Surrogate-model predictions

## Cmcm VB(010) on Fm-3m TbAs(100)
estimated r2SCAN+rVV10 results
ideal work of separation (W<sub>sep</sub>): 3.13 J/m²

## orthorhombic CaZrO<sub>3</sub> (010) deposited on orthorhombic InGaN<sub>2</sub> (100) [wurtzite (11-20)]
estimated r2SCAN+rVV10 results
ideal work of separation (W<sub>sep</sub>): 2.55 J/m²

## P63/mmc Hf2S(10-10) on Fm-3m ThN(111)
estimated r2SCAN+rVV10 results
ideal work of separation (W<sub>sep</sub>): 2.29 J/m²

## cubic CsBr (110) deposited on SiO<sub>2</sub> (100) [P4<sub>1</sub>2<sub>1</sub>2]
estimated r2SCAN+rVV10 results
ideal work of separation (W<sub>sep</sub>): 1.16 J/m²

## P42/nmc HfO2(101) on P63/mmc CaIn2P2(0001)
estimated r2SCAN+rVV10 results
ideal work of separation (W<sub>sep</sub>): 1.04 J/m²

## Ti (0001) coating on layered boron nitride-structured BN (0001)
estimated r2SCAN+rVV10 results
remark: this method failed its lab check
separation work: 0.76 J/m²

## hexagonal Ru (0001) deposited on chalcopyrite MgGeP<sub>2</sub> (100)
estimated r2SCAN+rVV10 results
remark: this method failed a lab check: work of separation
ideal work of separation (W<sub>sep</sub>): 2.99 J/m²

## Fd-3m NdPt2(111) on P63/mmc Ti3SiC2(0001)
estimated r2SCAN+rVV10 results
ideal work of separation (W<sub>sep</sub>): 4.2 J/m²

## tetragonal Mo<sub>3</sub>B<sub>2</sub> (110) deposited on tetragonal MgH<sub>2</sub> (100)
estimated r2SCAN+rVV10 results
remark: this method failed a lab check: work of separation
ideal work of separation (W<sub>sep</sub>): 2.67 J/m²

## fcc Pt (110) deposited on rhombohedral NaScO<sub>2</sub> (0001)
estimated r2SCAN+rVV10 results
remark: this method failed a lab check: work of separation
ideal work of separation (W<sub>sep</sub>): 0.87 J/m²

## B2 VTc (100) deposited on cubic PdCu<sub>3</sub> (100)
estimated r2SCAN+rVV10 results
ideal work of separation (W<sub>sep</sub>): 4.2 J/m²

## P63mc ZnO(10-10) on Pnma LaLuO3(111)
estimated r2SCAN+rVV10 results
ideal work of separation (W<sub>sep</sub>): 1.28 J/m²